These calculated values have been blurred a little, so none is exact

According to approximate HSE06, titanium replacing a hafnium atom beside magnesium replacing a hafnium atom in HfO2 (Pca21) (remark: the host may rearrange around Mg_Hf–Ti_Hf(0); the host may rearrange around Mg_Hf(0)) has a binding energy (positive if they attract) (between neutral defects) of 1.19 eV.
According to approximate HSE06, Ga on Zn's site next to a vacancy of O in crystalline InGaZnO4, with Ga and Zn ordered in rows has an equilibrium binding energy at the valence band's top of -0.88 eV.
At the approximate HSE06 level, the nearest-neighbour configuration of a vacant Ga site and S on the O sublattice in β-Ga2O3 (remark: S_O–v_Ga(+5) may not be converged; S_O–v_Ga(+3) can rearrange into a lower defect; S_O–v_Ga can rearrange into a lower defect) shows a ε(+5/+3) above the valence band maximum of 1.2 eV.
At the approximate HSE06 level, a complex of F substituting for O and a missing O atom in bixbyite In2O3 (Ia-3) shows a E_B (neutral) of 0.64 eV.
At the approximate r2SCAN level, Au migration by the interstitial mechanism in GeO2 (P42/mnm) (rutile, charge +1) shows an activation energy for migration (along [0 0 1]) of 0.26 eV.
According to approximate HSE06, B in place of one Be atom paired with a V_Be vacancy in wurtzite BeO (remark: some electrons of B_Be–v_Be(-5) may be the host's own; B_Be–v_Be(-5) may not be converged) has a ε(-3/-5) above the valence band maximum of 9.23 eV.
At the approximate HSE06 level, the C_Al-Ga_Al pair in α-Al2O3 (remark: C_Al–Ga_Al(-1) has rearranged away from the named sites) shows a (+1/-1) level measured from the valence band maximum of 5.12 eV.
According to approximate HSE06, a complex of boron at a gallium site and a F_i interstitial in wurtzite GaN (remark: B_Ga–F_i(+1) can rearrange into a lower defect; B_Ga–F_i can rearrange into a lower defect; the host may rearrange around B_Ga–F_i(+1)) has a thermodynamic +1/0 level above the valence band of 0.94 eV.
At the approximate HSE06 level, yttrium on the lanthanum site next to interstitial hydrogen in hexagonal La2O3 (P-3m1) shows a transition level above valence band (+1/-1) of 3.38 eV.
According to approximate HSE06, substitutional Sr on the Zr site adjacent to Mg at a site normally held by Zr in monoclinic ZrO2 (P21/c) (remark: the host may rearrange around Mg_Zr–Sr_Zr(0); the host may rearrange around Sr_Zr(0)) has a fixed-charge binding energy (q = 0) of 1.01 eV.
According to approximate r2SCAN, Fe(i) carrying total charge 0 in BN (zinc-blende, unpaired electrons: 2) has a rate-limiting migration barrier (in all three dimensions) of 1.11 eV.
According to approximate HSE06, tellurium on the arsenic site beside an arsenic atom occupying a gallium site in zinc-blende GaAs (F-43m) has a binding energy associated with As_Ga(0) + Te_As(+1) + e⁻ → As_Ga–Te_As(0) of 0.35 eV.
According to approximate HSE06, C substituting for O paired with the La_Zr substitutional defect at nearest-neighbour distance in HfZrO4 (Pc) (an ordered alloy) (remark: the host may rearrange around C_O–La_Zr(+3); the host may rearrange around C_O(+4)) has an energy lowering upon pairing, C_O(+4) + La_Zr(-1) → C_O–La_Zr(+3) of 0.91 eV.
According to approximate HSE06, diffusing Ge interstitials, q = +2 in GaP (F-43m) (zinc-blende) has a migration energy (in all three dimensions) of 1.15 eV.
At the approximate HSE06 level, the N_O substitutional defect adjacent to the O vacancy in rhombohedral LaAlO3 (remark: N_O–v_O(+5) may not be converged) shows a pair binding energy at total charge +5 of -0.17 eV.
At the approximate HSE06 level, Al on Si's site next to In on Si's site in diamond cubic Si (Fd-3m) shows a distance of the -1/-2 level below the conduction band of 0.12 eV.
According to approximate HSE06, As on Si's site next to C on O's site in α-quartz SiO2 (P3221) (remark: As_Si–C_O(+4) may not be converged; As_Si–C_O can rearrange into a lower defect; the host may rearrange around As_Si–C_O(+4)) has a complex binding energy, As_Si(+1) + C_O(+2) + h⁺ → As_Si–C_O(+4) of 0.59 eV.
At the approximate r2SCAN level, the interstitial N atom, q = -1 in SiC (4H) shows an activation energy for migration (within the (0 0 1) plane) of 2.28 eV.
According to approximate HSE06, a selenium vacancy in sphalerite ZnSe has a +2/0 transition level relative to the CBM (downward) of 1.22 eV.
According to approximate HSE06, the nearest-neighbour pair of substitutional B on the Ge site and substitutional Sn on the Ge site in SiGe, ordered as zinc blende (the real alloy is random) (remark: B_Ge–Sn_Ge(-1) can rearrange into a lower defect; Sn_Ge(0) can rearrange into a lower defect) has a binding energy with pair and constituents neutral of -0.09 eV.
According to approximate r2SCAN, interstitial F diffusion in Sc2O3 (Ia-3) (bixbyite, charge -1) has a migration barrier (in all three dimensions) of 2.46 eV.
According to approximate HSE06, the nearest-neighbour pair of Be occupying one Al site and Ti substituting for Al in wurtzite AlN (P63mc) has a binding energy (positive if they attract) (Be_Al(-1) + Ti_Al(+1) → Be_Al–Ti_Al(0)) of 0.62 eV.